Calculated results with some random noise added

At the approximate HSE06 level, the C_O-Zr_Hf complex in polar orthorhombic HfO2 shows a E_C − ε(+1/-2) of 3.47 eV.